Ga<sub>0.5</sub>In<sub>0.5</sub>As/AlSb<sub>0.5625</sub>As<sub>0.4375</sub>, strained to In<sub>0.0625</sub>Ga<sub>0.9375</sub>As (001) | ML-HSE06 with spin–orbit coupling (remark: this method failed a lab check) | E<sub>v</sub>(In<sub>0.5</sub>Ga<sub>0.5</sub>As) - E<sub>v</sub>(AlAs<sub>0.4375</sub>Sb<sub>0.5625</sub>): -0.13 eV
GaSb/In<sub>0.875</sub>Al<sub>0.125</sub>As<sub>0.75</sub>Sb<sub>0.25</sub>, strained to InAs (001) | ML-HSE06 with spin–orbit coupling (remark: this method failed a lab check) | E<sub>v</sub>(GaSb) - E<sub>v</sub>(In<sub>0.875</sub>Al<sub>0.125</sub>As<sub>0.75</sub>Sb<sub>0.25</sub>): 0.39 eV
Cd<sub>0.5</sub>Hg<sub>0.5</sub>Te/Cd<sub>0.375</sub>Mg<sub>0.625</sub>S<sub>0.375</sub>Te<sub>0.625</sub>, strained to HgTe (001) | ML-HSE06 with spin–orbit coupling (remark: this method failed a lab check) | E<sub>v</sub>(Hg<sub>0.5</sub>Cd<sub>0.5</sub>Te) - E<sub>v</sub>(Cd<sub>0.375</sub>Mg<sub>0.625</sub>S<sub>0.375</sub>Te<sub>0.625</sub>): 0.63 eV
GaAs0.1875Sb0.8125/In0.625Al0.375As0.6875P0.3125 on InP(001) | ML-HSE06 with spin–orbit coupling (remark: this method failed a lab check) | E<sub>v</sub>(GaAs<sub>0.1875</sub>Sb<sub>0.8125</sub>) - E<sub>v</sub>(In<sub>0.625</sub>Al<sub>0.375</sub>As<sub>0.6875</sub>P<sub>0.3125</sub>): 1.00 eV
InP<sub>0.25</sub>As<sub>0.75</sub>/AlSb, strained to InP (110) | ML-HSE06 with spin–orbit coupling (remark: this method failed a lab check) | E<sub>v</sub>(InAs<sub>0.75</sub>P<sub>0.25</sub>) - E<sub>v</sub>(AlSb): -0.45 eV
In<sub>0.9375</sub>Al<sub>0.0625</sub>As<sub>0.9375</sub>Sb<sub>0.0625</sub>/In<sub>0.875</sub>Ga<sub>0.125</sub>As<sub>0.5</sub>P<sub>0.5</sub>, strained to In<sub>0.25</sub>Ga<sub>0.75</sub>As (001) | ML-HSE06 with spin–orbit coupling (remark: this method failed a lab check) | E<sub>v</sub>(In<sub>0.9375</sub>Al<sub>0.0625</sub>As<sub>0.9375</sub>Sb<sub>0.0625</sub>) - E<sub>v</sub>(In<sub>0.875</sub>Ga<sub>0.125</sub>As<sub>0.5</sub>P<sub>0.5</sub>): 0.38 eV
Ga<sub>0.5</sub>In<sub>0.5</sub>As/In<sub>0.25</sub>Al<sub>0.6875</sub>Ga<sub>0.0625</sub>As, strained to InP (001) | ML-HSE06 with spin–orbit coupling (remark: this method failed a lab check) | E<sub>v</sub>(In<sub>0.5</sub>Ga<sub>0.5</sub>As) - E<sub>v</sub>(In<sub>0.25</sub>Al<sub>0.6875</sub>Ga<sub>0.0625</sub>As): 0.29 eV
Al<sub>0.4375</sub>Ga<sub>0.5625</sub>As<sub>0.8125</sub>Sb<sub>0.1875</sub>/Ga<sub>0.75</sub>In<sub>0.25</sub>As, strained to GaAs (110) | ML-HSE06 with spin–orbit coupling (remark: this method failed a lab check) | E<sub>v</sub>(Al<sub>0.4375</sub>Ga<sub>0.5625</sub>As<sub>0.8125</sub>Sb<sub>0.1875</sub>) - E<sub>v</sub>(In<sub>0.25</sub>Ga<sub>0.75</sub>As): -0.03 eV